None of the values below was calculated or measured; each is a machine-learned estimate of what the named method would yield. Some random noise has been added.

For one C atom in an interstitial position as a nearest neighbour of an interstitial F atom in diamond, we find the ML-estimated HSE06 pair binding energy (energy of the isolated neutral defects minus that of the neutral pair) to be about 2.6 eV.
Modelling interstitial Li immediately neighbouring a single C atom replacing In in zinc-blende InP with ML-estimated HSE06, one finds that the pair binding energy (energy of the isolated neutral defects minus that of the neutral pair) is about 0.5 eV.
For a system consisting of the interface between Cr(110) and Ta2C(01-12) (anti-CdI2 structure) containing F at an areal density of 13.3 nm^-2 (remark: this method has passed no lab check, and failed one on pairs that react), the ML-estimated r2SCAN+rVV10 relaxed work of separation is 1.1 J/m².
ML-estimated HSE06 | MoS2 (P63/mmc) with the C_S substitutional defect sitting right next to the Ru_Mo substitutional defect | binding energy (drop in energy from two distant neutral defects to one neutral pair) | 0.63 eV
Next is Ru at an interstitial site at the buried interface of MoAl5-covered Si(111) (remark: an idealized interface), where ML-estimated r2SCAN puts the segregation energy (negative when the best interface site is more stable than a site inside the semiconductor) at -3.1 eV.
The value we adopt for the ML-estimated r2SCAN+rVV10 relaxed work of adhesion of Ni(111) bonded to N-ended ε-Fe2N-type Ta2N(-12-11) with S at 4.9 atoms per nm² in between (remark: this method has passed no lab check, and failed one on pairs that react) is 2.1 J/m2.
For the segregation energy (negative when the best interface site is more stable than a site inside the semiconductor) of an interstitial Ti atom at the interface that SiGe(001) forms with Sn (remark: an idealized interface), ML-estimated r2SCAN yields -0.87 eV.
